According to ML-r2SCAN meta-GGA, Li11ScS5 (C2221) (remark: without LO-TO splitting) has a highest-frequency Γ mode without LO–TO splitting of 478 cm-1.
According to ML-r2SCAN+U, SnWO4 (P-1) (remark: without LO-TO splitting) has a highest-frequency Γ mode without LO–TO splitting of 935 cm-1.
At the ML-r2SCAN+rVV10 level, orthorhombic Cd<sub>2</sub>Mg<sub>6</sub>S<sub>7</sub>Cl<sub>2</sub> (Immm, #71) (remark: without LO-TO splitting) shows a highest-frequency Γ mode without LO–TO splitting of 373 cm-1.
According to ML-r2SCAN+rVV10, rhombohedral Sn<sub>3</sub>CaS<sub>4</sub> (R3, #146) (remark: without LO-TO splitting) has a highest-frequency Γ mode without LO–TO splitting of 284 cm-1.
According to ML-r2SCAN meta-GGA, triclinic AgAl<sub>3</sub>Cs<sub>18</sub>Ge<sub>2</sub>Te<sub>3</sub> (P-1, #2) (remark: without LO-TO splitting) has a highest-frequency Γ mode without LO–TO splitting of 260 cm-1.
According to ML-r2SCAN+U, monoclinic TiBiO<sub>4</sub> (P2<sub>1</sub>/c, #14) (remark: without LO-TO splitting) has a highest-frequency Γ mode without LO–TO splitting of 725 cm-1.
According to ML-r2SCAN+U, monoclinic Mg<sub>5</sub>Sr<sub>6</sub>O<sub>15</sub> (C2, #5) (remark: without LO-TO splitting) has a highest-frequency Γ mode without LO–TO splitting of 897 cm-1.
According to ML-r2SCAN meta-GGA, Pu2Ga2Zn (P4/mbm) (remark: without LO-TO splitting) has a highest-frequency Γ mode without LO–TO splitting of 198 cm-1.
At the ML-r2SCAN+rVV10 level, monoclinic ordered Cd<sub>0.5</sub>Zn<sub>0.5</sub>P<sub>2</sub> (Pc, #7) (remark: without LO-TO splitting) shows a highest-frequency Γ mode without LO–TO splitting of 473 cm-1.
At the ML-r2SCAN meta-GGA level, monoclinic Ga<sub>4</sub>CdO<sub>7</sub> (C2/c, #15) (remark: without LO-TO splitting) shows a highest-frequency Γ mode without LO–TO splitting of 811 cm-1.
According to ML-r2SCAN meta-GGA, tetragonal Al<sub>2</sub>CuZr (P4/mmm, #123) (remark: without LO-TO splitting) has a highest-frequency Γ mode without LO–TO splitting of 325 cm-1.
According to ML-r2SCAN meta-GGA, hexagonal barium chlorophosphate (Ba<sub>5</sub>(PO<sub>4</sub>)<sub>3</sub>Cl) (P6<sub>3</sub>/m, #176) (remark: without LO-TO splitting) has a highest-frequency Γ mode without LO–TO splitting of 1076 cm-1.